These calculated values have been blurred a little, so none is exact

At the approximate DFT-r2SCAN level, vacancy-mediated S diffusion on the O sublattice in beryllium oxide (BeO) in #186 (wurtzite, +2 charge state) shows a ΔEm for migration in the (0 0 1) plane of 2.74 eV.
At the approximate DFT-HSE06 level, substitutional In on the Ga site paired with a N monovacancy in wurtzite gallium nitride in #186 shows a (0/1+) CTL above the VBM of 3.14 eV.
At the approximate DFT-r2SCAN level, Zr diffusing interstitially in aluminum nitride (AlN) in #186 (wurtzite, +4 charge state) (remark: In r2SCAN a form with the displaced host atom further from the guest, or the host further rearranged, lies up to 0.6 eV below the lowest compact form) shows a ΔEm for migration in the (0 0 1) plane of 1.84 eV.
According to approximate DFT-HSE06, substitutional Cl on the O site paired with substitutional Nb on the Zr site in monoclinic zirconia has a binding energy Eb for (Cl_O-Nb_Zr)²⁺ formed from Cl_O¹⁺ + Nb_Zr¹⁺ (positive if bound) of 0.18 eV.